Machine-learning estimates, not calculations

At the ML-DFT-HSE06 level, the phosphorus–phosphorus complex (PTi–PSr) in tetragonal SrTiO₃ [I4/mcm] shows an E_bind for P_Sr[+] + P_Ti[+] -> (P_Sr-P_Ti)[2+] (isolated defects minus complex) of 0.48 eV. According to ML-DFT-r2SCAN, interstitial tantalum diffusion in WS₂ [P6₃/mmc] (bulk 2H, +1 charge state) has a migration barrier of 1.34 eV. According to ML-DFT-HSE06, the phosphorus–carbon complex (PGe–CO) in quartz-type GeO₂ (remark: shallow levels aren't counted) has a trap level E_t − E_v (+/0) of 3.14 eV. According to ML-predicted DFT-HSE06, the nickel–germanium complex (NiGa–GeGa) in beta-Ga₂O₃ [C2/m] has an E_bind for Fermi energy at the conduction band edge (isolated defects minus complex) of 0.4 eV. At the ML-estimated DFT-r2SCAN level, Ge migration by the vacancy mechanism in Ir [Fm-3m] (fcc, on Ir's site, paired with a vacancy of Ir) shows a migration barrier of 2.14 eV. According to ML-predicted DFT-HSE06, the zirconium–strontium complex (ZrSi–SrSi) in quartz (SiO₂) [P3₂21] (remark: shallow levels aren't counted) has a trap level E_t − E_v (0/-) of 2.94 eV. At the surrogate DFT-HSE06 level, Lu on Hf's site next to Mg on Hf's site in monoclinic HfO2 [P21/c] shows an E_bind for Lu_Hf[+] + Mg_Hf[+] -> (Lu_Hf-Mg_Hf)[2+] (isolated defects minus complex) of 0.7 eV. According to estimated DFT-HSE06, Na on Zr's site next to Y on Hf's site in HfZrO4 [Pc] (an ordered alloy) has an E_bind for Fermi level at the host's own trapped hole's level (isolated defects minus complex) of 0.66 eV. At the ML-predicted DFT-HSE06 level, the vacancy–rhenium complex (VZn–ReIn) in InGaZnO₄ [P2/m] (ordered mixed crystal) shows an E_bind for Re_In[3+] + Vac_Zn[2-] -> (Re_In-Vac_Zn)[+] (isolated defects minus complex) of 2.29 eV. At the estimated DFT-r2SCAN level, interstitial niobium diffusion in GaN (+5 charge state) shows a migration barrier of 1.93 eV. At the estimated DFT-r2SCAN level, interstitial iron diffusion in WSe₂ [P6₃/mmc] (bulk 2H, neutral) shows a migration barrier of 1.09 eV. According to ML-predicted DFT-HSE06, the vacancy–germanium complex (VIn–GeIn) in CuAu-type InGaAs₂ (ordered mixed crystal) has an E_bind for Ge_In[+] + Vac_In[2-] + e⁻ -> (Ge_In-Vac_In)[2-] (isolated defects minus complex) of 0.76 eV. According to ML-estimated DFT-HSE06, Ag on B's site next to C on N's site in BN [F-43m] has an E_bind for Ag_B[0] + C_N[-] -> (Ag_B-C_N)[-] (isolated defects minus complex) of 1.25 eV. At the estimated DFT-HSE06 level, Al on Si's site next to interstitial Mn in diamond cubic Si [Fd-3m] shows an E_bind for Al_Si[-] + Mnᵢ[2+] -> (Al_Si-Mnᵢ)[+] (isolated defects minus complex) of 1.2 eV. According to surrogate DFT-HSE06, interstitial Cl next to interstitial K in diamond-cubic Ge [Fd-3m] (remark: shallow levels aren't counted) has a trap level E_t − E_v (+/0) of 0.61 eV. According to ML-predicted DFT-HSE06, the copper–hafnium complex (Cuᵢ–Hf_Mg) in MgO has an E_bind for Hf_Mg[2+] + Cuᵢ[+] -> (Hf_Mg-Cuᵢ)[3+] (isolated defects minus complex) of -0.65 eV. According to surrogate DFT-r2SCAN, interstitial oxygen diffusion in SiC [P6₃mc] (4H, +2 charge state) has a migration barrier of 2.91 eV. At the surrogate DFT-HSE06 level, the lanthanum–gallium complex (LaZn–GaO) in ZnO (remark: shallow levels aren't counted) shows a trap depth E_c − E_t (2+/0) of 1.2 eV. At the ML-estimated DFT-HSE06 level, the fluorine–silicon complex (Fᵢ–Si_As) in GaAs shows an E_bind for neutral pair from neutral constituents (isolated defects minus complex) of 1.25 eV. According to ML-estimated DFT-HSE06, the sodium–silicon complex (Naᵢ–Si_O) in rhombohedral perovskite LaAlO₃ has an E_bind for neutral pair from neutral constituents (isolated defects minus complex) of 2.55 eV. According to estimated DFT-HSE06, the zinc–silicon complex (ZnY–SiY) in cubic Y₂O₃ [Ia3̄] has an E_bind for Si_Y[-] + Zn_Y[3-] -> (Si_Y-Zn_Y)[4-] (isolated defects minus complex) of 0.22 eV. At the ML-estimated DFT-HSE06 level, the silicon–molybdenum complex (SiAl–MoAl) in sapphire (Al₂O₃) shows an E_bind for Mo_Al[-] + Si_Al[+] -> (Mo_Al-Si_Al)[0] (isolated defects minus complex) of 0.71 eV. According to ML-DFT-HSE06, Ca on Mo's site next to a vacancy of S in 2H-MoS2 [P63/mmc] (remark: shallow levels aren't counted) has a trap level E_t − E_v (0/-) of 0.54 eV. According to estimated DFT-HSE06, the vacancy–vacancy complex (VSi–VN) in beta-Si₃N₄ [P6₃/m] has an E_bind for Vac_N[+] + Vac_Si[2-] -> (Vac_N-Vac_Si)[-] (isolated defects minus complex) of 4.06 eV. According to ML-predicted DFT-HSE06, the sodium–iron complex (NaAl–FeAl) in AlN has an E_bind for Fermi energy at the conduction band edge (isolated defects minus complex) of -0.95 eV. At the surrogate DFT-HSE06 level, In on Ti's site next to Nb on Ti's site in anatase TiO2 [I41/amd] shows an E_bind for Fermi energy at the conduction band edge (isolated defects minus complex) of 0.09 eV. At the surrogate DFT-HSE06 level, the chlorine–molybdenum complex (Clᵢ–Mo_In) in bixbyite In₂O₃ [Ia3̄] shows an E_bind for Mo_In[+] + Clᵢ[+] -> (Mo_In-Clᵢ)[2+] (isolated defects minus complex) of 0 eV. At the surrogate DFT-HSE06 level, interstitial cobalt diffusion in YF₃ [Pnma] (orthorhombic, neutral) shows a migration barrier of 0.75 eV. According to estimated DFT-r2SCAN, Ti migration by the interstitial mechanism in Si2N2O [Cmc21] (orthorhombic, charge +3) has a migration barrier of 0.96 eV. According to ML-estimated DFT-r2SCAN, Ca migration by the vacancy mechanism in Ta [Im-3m] (bcc, on Ta's site, paired with a vacancy of Ta) has a migration barrier of 1.02 eV. According to ML-DFT-HSE06, the yttrium–phosphorus complex (YCa–PF) in alpha-CaF₂ has an E_bind for P_F[-] + Y_Ca[+] -> (P_F-Y_Ca)[0] (isolated defects minus complex) of 1.1 eV. At the surrogate DFT-HSE06 level, the platinum–beryllium complex (PtC–BeC) in diamond (C) shows an E_bind for Be_C[0] + Pt_C[+] -> (Be_C-Pt_C)[+] (isolated defects minus complex) of 6.01 eV.